# Estimates from a network trained on simulations (not simulated directly)

- HfMoN2 [R-3m, no. 166]: ML-DFT-r2SCAN Young's modulus 348 GPa
- CsNa3Cu2As2 [Pm, no. 6]: ML-r²SCAN + SOC conduction spin splitting coefficient α 0.1385 eV Å
- LiTiZn2 [Fm-3m, no. 225]: ML-DFT-r2SCAN absorption of a small sphere in water (400 to 700 nm) 17.4 μm²/μm³
- ErIrSn [P-62m]: ML-DFT-r2SCAN (remark: 4f moments left out) magnetisation 0.026 T